According to ML-r²SCAN with HSE06's shift, amorphous Nb86Zr9Ta5 oxide (remark: a learned potential made the glass; this method failed a lab check) has a predicted Tauc gap of 4.17 eV.

According to ML-r²SCAN with HSE06's shift, glassy (ZrO2)0.817(Y2O3)0.13(Nb2O5)0.053 (remark: a learned potential made the glass; this method failed a lab check) has a predicted Tauc gap of 4.67 eV.

At the ML-r²SCAN with HSE06's shift level, glassy Ge20Sb25P14Te41 (remark: a learned potential made the glass; this method failed a lab check) shows a predicted Tauc gap of 0.41 eV.

At the ML-r²SCAN with HSE06's shift level, glassy Hf0.66La0.28Si0.06O1.009N0.567 (remark: a learned potential made the glass; this method failed a lab check) shows a predicted Tauc gap of 3.55 eV.

At the ML-r²SCAN with HSE06's shift level, glassy (SiO2)0.729(La2O3)0.176(CaO)0.094 (remark: a learned potential made the glass; this method failed a lab check) shows a predicted Tauc gap of 6.51 eV.

At the ML-r²SCAN with HSE06's shift level, amorphous Sb32W28Ge40 (remark: a learned potential made the glass; this method failed a lab check) shows a predicted Tauc gap of 1.21 eV.

At the ML-r²SCAN with HSE06's shift level, glassy (HfO2)0.693(Al2O3)0.163(Ta2O5)0.144 (remark: a learned potential made the glass; this method failed a lab check) shows a predicted Tauc gap of 5.01 eV.

At the ML-r²SCAN with HSE06's shift level, amorphous Sc47Si29P24 oxynitride with 50% N (remark: a learned potential made the glass; this method failed a lab check) shows a predicted Tauc gap of 4.15 eV.

According to ML-r²SCAN with HSE06's shift, glassy In23Ge19Te58 (remark: a learned potential made the glass; this method failed a lab check) has a predicted Tauc gap of 0.63 eV.

According to ML-r²SCAN with HSE06's shift, glassy Ge23Sb22Te24S31 (remark: a learned potential made the glass; this method failed a lab check) has a predicted Tauc gap of 0.80 eV.

According to ML-r²SCAN with HSE06's shift, amorphous Si80Ca20 oxynitride with 34% N (remark: a learned potential made the glass; this method failed a lab check) has a predicted Tauc gap of 5.42 eV.

At the ML-r²SCAN with HSE06's shift level, glassy Ge26As8Te24Se42 (remark: a learned potential made the glass; this method failed a lab check) shows a predicted Tauc gap of 1.04 eV.

According to ML-r²SCAN with HSE06's shift, 69.8SiO2–16.3Na2O–14ZrO2 glass (mol%) (remark: a learned potential made the glass; this method failed a lab check) has a predicted Tauc gap of 5.90 eV.

At the ML-r²SCAN with HSE06's shift level, amorphous Hf59Te25Ti16 oxide (remark: a learned potential made the glass; this method failed a lab check) shows a predicted Tauc gap of 3.98 eV.

According to ML-r²SCAN with HSE06's shift, glassy (Bi2O3)0.887(SiO2)0.113 (remark: a learned potential made the glass; this method failed a lab check) has a predicted Tauc gap of 3.07 eV.

At the ML-r²SCAN with HSE06's shift level, 34.5B2O3–34.5GeO2–21.6SiO2–9.4P2O5 glass (mol%) (remark: a learned potential made the glass; this method failed a lab check) shows a predicted Tauc gap of 6.07 eV.